hexagonal Ga₃IrY₃Ge₂ (P-62m, no. 189) by ML-r2SCAN meta-GGA => reflectivity at 450 nm 52.0 %
Pd2Fe2Sc (C2/m) by ML-r2SCAN meta-GGA => reflectivity at 450 nm 49.8 %